This document contains no calculations or measurements, only machine-learned estimates of what each named method would give. Some random noise has been added.

Method: surrogate r2SCAN; property: best-site segregation energy; structure: Li at an interstitial site in the interfacial region of Mo3Si/Si(110) (remark: an idealized interface); value: -0.5 eV.
The surrogate r2SCAN functional places the segregation energy (minimum dopant energy over interface sites minus its energy within the semiconductor) for the Zr3Si2/Ge(111) interface with a single Ru interstitial (remark: an idealized interface) at -2.8 eV.
The predicted segregation energy (energy change on moving the dopant from inside the semiconductor to its most stable interface site) for an interface between Ti3Pt5 (relaxed from COD 1522192) and Si(110) containing substitutional Al (remark: an idealized interface), using surrogate r2SCAN, is -2.0 eV.
If surrogate r2SCAN is used for an interstitial C atom at the interface of Si(001) with an overlayer of amorphous Hf0.5Zr0.5O1.45N0.36 (remark: an idealized interface; a learned potential made the glass), the resulting dopant segregation energy (best interface site relative to the semiconductor interior, negative if the interface is preferred) is about -1.6 eV.
For a system consisting of an interface between AgZn and Si(111) containing the C_i defect (remark: an idealized interface), the surrogate r2SCAN segregation energy (final minus initial energy as the dopant leaves the semiconductor interior for the best interface site) is -1.66 eV.
Estimated dopant segregation energy (best interface site relative to the semiconductor interior, negative if the interface is preferred) for B on a host lattice site at the boundary between Ge(001) and a film of Al (remark: an idealized interface) (surrogate r2SCAN): -0.1 eV.
For a system consisting of the C-on-Si substitution sitting between the La (fcc) film and the Si(111) surface (remark: an idealized interface), the surrogate r2SCAN dopant segregation energy is about -0.7 eV.
The value we adopt for the surrogate r2SCAN interface segregation energy (referenced to the dopant inside the semiconductor, negative if the best interface site attracts it) of S substituting for Si at the interface of Si(001) with an overlayer of Zn (remark: an idealized interface) is about -1.97 eV.
The value we adopt for the surrogate r2SCAN interfacial dopant segregation energy of Ga on the Si sublattice at an interface site in the C49-TiSi2/SiGe(110) stack (remark: an idealized interface) is -0.5 eV.
Method: surrogate r2SCAN; property: best-site segregation energy; structure: the vanadium interstitial at an interface site in the ScGe/Si(001) stack (remark: an idealized interface); value: -2.2 eV.
Question: For an interface between Er (hcp) and Si(001) containing the C interstitial (remark: an idealized interface), what is the interface segregation energy (lowest-energy interface site minus semiconductor bulk site) in surrogate r2SCAN? Answer: -3.03 eV.
Based on surrogate r2SCAN, the segregation energy (energy change on moving the dopant from inside the semiconductor to its most stable interface site) for Ga at a site normally held by Ge at the amorphous SiO2/Ge(001) interface (remark: an idealized interface; a learned potential made the glass) is estimated at -0.7 eV.
The surrogate r2SCAN interface segregation energy for an extra Ti atom between lattice sites where PdGe (MnP type) meets Si(111) (remark: an idealized interface) is -2.0 eV.
Here the segregation energy (energy change on moving the dopant from inside the semiconductor to its most stable interface site) for interstitial S at the interface between W (bcc) and SiGe(001) (remark: an idealized interface) is given by surrogate r2SCAN as -1.5 eV.
The segregation energy (energy change on moving the dopant from inside the semiconductor to its most stable interface site) for the S_i defect at the interface between PtIn2 and Si(001) (remark: an idealized interface), according to surrogate r2SCAN, is -2.0 eV.
The interface segregation energy obtained with surrogate r2SCAN for C on the Si sublattice at the CaAl2/Si(001) interface (remark: an idealized interface) is -0.5 eV.
